Learned estimates of DFT results (not simulated directly).

* NaLiCe₂Al₆As₂S₁₀ in Cmcm, at 300 K: ML-r2SCAN+rVV10 ρc_v 1.59 MJ/(m³ K)
* K₂NiS₂ (potassium nickel sulfide) in Immm, at 300 K: ML-r²SCAN ρc_v 1.64 MJ/(m³ K)